ML estimates for real and hypothetical materials (not first-principles results):

When Cmcm NiB(010) on P63mc ZnO(10-10) is calculated with ML-r2SCAN+rVV10 with HSE06 band edges (remark: this method failed a lab check), the electron barrier is 0.4 eV.